Machine-learning estimates, not calculations

{"formula": "wurtzite AlN", "case": "nearest-neighbour configuration of the Be_i defect and the C-on-N substitution", "xc": "ML-estimated HSE06", "binding energy in the neutral charge state [eV]": 2.88}
{"formula": "β-Ga2O3", "case": "Ti_Ga-Ti_Ga complex", "xc": "ML-estimated HSE06", "complex binding energy for total charge 0 [eV]": 0}
{"formula": "wurtzite GaN", "case": "nearest-neighbour pair of one Mn atom in an interstitial position and Re at a site normally held by Ga", "xc": "ML-predicted HSE06", "binding energy associated with Re_Ga(+1) + Mn_i(+1) → Re_Ga–Mn_i(+2) [eV]": 0.42}
{"formula": "diamond-cubic Ge", "case": "Ge_i-H_i complex", "xc": "ML-estimated HSE06", "fixed-charge binding energy for Ge_i(0) + H_i(+1) → Ge_i–H_i(+1) [eV]": 1.97}